Surrogate-model predictions

With ML-predicted r2SCAN+rVV10, we obtain for P6/mmm BaAg5(0001) on P-3m1 PtSe2(0001) a work of separation (WoS) of 0.97 J m⁻². Calculations on BaO₂ (001)/MgO (100) with ML-predicted r2SCAN+rVV10 yield a work of separation (WoS) of 0.48 J m⁻². With ML-predicted r2SCAN+rVV10, we obtain for Li(110) on Ti-ended Ti5Si3(10−11) (Mn5Si3 structure) (remark: this method has passed no lab check, and failed one on pairs that react) an interfacial cleavage energy of 1.88 J m⁻². Calculations on Pm-3m FeCo(110) on I41/amd ThSiO4(100) with ML-predicted r2SCAN+rVV10 (remark: this method failed a lab check: work of separation) yield a work of separation (WoS) of 1.31 J m⁻². With ML-predicted r2SCAN+rVV10, we obtain for Ta₂Ni (110)/NbIr (101) a work of separation (WoS) of 5.14 J m⁻². With ML-predicted r2SCAN+rVV10, we obtain for HoHg (110)/YF₃ (010) (remark: this method failed a lab check: work of separation) a work of separation (WoS) of 0.77 J m⁻². With ML-predicted r2SCAN+rVV10, we obtain for Nb₃Au (110)/Nb₃Ge (100) a work of separation (WoS) of 4.52 J m⁻². With ML-predicted r2SCAN+rVV10, we obtain for Fm-3m LaMg3(110) on Pm-3n Nb3Au(100) a work of separation (WoS) of 2.69 J m⁻².